Surrogate-model predictions (not first-principles results):

SiSnSr (201) surface (C2/m)
functional: an ML model of the study of adsorption in HSE06 (starting from r2SCAN's structures)
adsorption energy E_ads of CO calculated with the HSE06 hybrid functional: -0.5 eV

In0.5Al0.5As0.4375P0.5625/In0.9375Ga0.0625As0.1875P0.8125 heterojunction (substrate: Zn0.625Cd0.375Se(001))
functional: ML-HSE06 + SOC
remark: this method failed a lab check
CBM of In0.9375Ga0.0625As0.1875P0.8125 relative to In0.5Al0.5As0.4375P0.5625: -0.6 eV

non-crystalline 57.1SiO2·33BaO·9.9Ta2O5
functional: ML-r2SCAN+rVV10
remark: a learned potential made the glass
volumetric mass density: 4.5 g/cc

Cu4Ge10Y5 (210) surface (P4/mbm)
functional: ML-r²SCAN
surface energy γ: 1.2 J/m2

amorphous SiO2–HfO2 dielectric stack whose Yb–In–O interlayer contains 3.6×10¹⁴ cations per square centimetre (50% Yb and 50% In)
functional: ML-r²SCAN
remark: a learned potential made the glass; this method failed a lab check; the HfO2 is largely crystalline
shift in threshold voltage: -0.18 V

Al4Mn2O18Si5 (Cccm)
functional: ML-r2SCAN+U
bulk modulus K: 126 GPa

La5PdTe4 (I4/m)
functional: ML-r²SCAN
predicted bandgap: 0.0 eV

YIn11Co (C2/m)
functional: ML-r²SCAN
predicted bandgap: 0.0 eV